Machine-learning estimates, not calculations

* HfZrO4 (Pc), Si on Hf's site next to interstitial O, an ordered alloy: ML-HSE06 binding energy (positive if they attract) (Si_Hf(0) + O_i(+2) → Si_Hf–O_i(+2)) 1.25 eV
* zinc-blende boron nitride, defect pair of a nitrogen vacancy defect and a magnesium dopant on a boron site: ML-estimated HSE06 (remark: shallow levels aren't counted) transition level below conduction band (+2/+1) 4.67 eV